Estimated by a model fitted to DFT

[ML-estimated r2SCAN+rVV10] hexagonal WN(0001) grown on tetragonal Sn(110): separation work = 3.41 J/m²
[ML-estimated r2SCAN+rVV10] orthorhombic YSi(010) grown on L10 NbIr(101): separation work = 2.58 J/m²
[ML-estimated r2SCAN+rVV10] hexagonal Tm(0001) grown on rhombohedral MoB2(10-14): separation work = 3.81 J/m²
[ML-estimated r2SCAN+rVV10] trigonal Nd2O2Se(0001) grown on cubic PbTe(111): separation work = 0.34 J/m²
[ML-estimated r2SCAN+rVV10] P-62m TaN(11-20) on P-31m Ta2N(11-2-1): separation work = 3.87 J/m²
[ML-estimated r2SCAN+rVV10] Y(0001)–Ta-ended TaB2(0001) (aluminium diboride structure) interface (remark: this method has passed no lab check, and failed one on pairs that react): ideal work of separation (W_sep) = 3.34 J/m²
[ML-estimated r2SCAN+rVV10] bcc Nb(111) grown on rhombohedral RbTbS2(10-14) (remark: this method failed a lab check: work of separation): separation work = 1.71 J/m²
[ML-estimated r2SCAN+rVV10] Fm-3m Ir(111) on I41/amd TiO2(112) (remark: this method failed a lab check: work of separation): separation work = 1.09 J/m²
[ML-estimated r2SCAN+rVV10] rhombohedral NiS(11-20) grown on cubic AlP(110) (remark: this method failed a lab check: work of separation): separation work = 1.61 J/m²
[ML-estimated r2SCAN+rVV10] trigonal Ag2F(10-10) grown on orthorhombic SrSn(010): separation work = 2.01 J/m²
[ML-estimated r2SCAN+rVV10] Ti(0001)–LaGaO3(120) (orthorhombic perovskite structure) interface (remark: this method failed a lab check: a work of adhesion's change between two substrates): ideal work of separation (W_sep) = 3.28 J/m²
[ML-estimated r2SCAN+rVV10] AuCu3-type TmIn3(110) grown on fcc Ag(110): separation work = 1.88 J/m²